Estimates for ideal, clean interfaces

ML-r²SCAN+rVV10 predicts that a Pm-3m LiTl (100)/I-42d CdSnAs2 (110) stack (remark: this method failed a lab check: work of separation) has a work of separation of 1.2 J/m².
ML-r²SCAN+rVV10 gives Sc(0001) on CoSi(001) (FeSi structure) (remark: this method has passed no lab check, and failed one on pairs that react) a work of separation of 3.9 J/m².
ML-r²SCAN+rVV10 gives an Im-3m Ta (100)/P21/c GeS2 (001) stack (remark: this method failed a lab check: work of separation) a work of separation of 3.8 J/m².
ML-r²SCAN+rVV10 predicts that a Pnna GeAsSe (001)/P4/nmm LiOH (001) stack has a work of separation of 0.2 J/m².
ML-r²SCAN+rVV10 gives an I4/mmm NbPd3 (001)/Pnma Ir2Si (010) stack a work of separation of 5 J/m².
ML-r²SCAN+rVV10 predicts that a R-3m NaInSe2 (10-14)/C2/c GdNbO4 (010) stack has a work of separation of 0.4 J/m².
ML-r²SCAN+rVV10 predicts that a P4mm BaTiO3 (210)/Cmc21 Sr2Nb2O7 (010) stack has a work of separation of 1 J/m².
ML-r²SCAN+rVV10 predicts that a P6/mmm VB2 (10-12)/Cmcm TaB (001) stack has a work of separation of 4.7 J/m².